{"compound": "monoclinic Sc4Te5", "space_group": "C2/m, no. 12", "system": "(001) face", "method": "ML-PBEsol", "work function [eV]": 4.03}
{"compound": "hexagonal WSe2(0001)/hexagonal InGaO3(11-20) interface", "method": "ML-r2SCAN+rVV10 with HSE06 band edges", "valence band step from InGaO3 to WSe2 [eV]": 1.62}
{"compound": "monoclinic GaAl2As3", "space_group": "Cc, no. 9", "system": "Mg_Ga defect", "method": "ML-HSE06", "remark": "further charges may be stable", "(0/1-) CTL above the VBM [eV]": 0.02}
{"compound": "PbSnO3/BaSn0.25Ti0.75O3 heterojunction, strained to LaLuO3 (001)", "method": "an ML model of a dielectric-dependent hybrid with spin–orbit coupling", "remark": "this method failed a lab check", "valence band step from BaSn0.25Ti0.75O3 to PbSnO3 [eV]": 0.38}